Q: What does ML-HSE06 + SOC give for In0.5Ga0.5As/AlAs on In0.25Al0.75Sb(001) (remark: this method failed a lab check)?
A: The valence band offset ΔE_v (positive if lower in AlAs) is 0.3 eV.

Q: What does ML-HSE06 + SOC give for the ZnSe/Zn0.4375Mg0.5625S0.6875Te0.3125 heterojunction grown on GaAs(001) (remark: this method failed a lab check)?
A: The valence band offset ΔE_v (positive if lower in Zn0.4375Mg0.5625S0.6875Te0.3125) is -0.2 eV.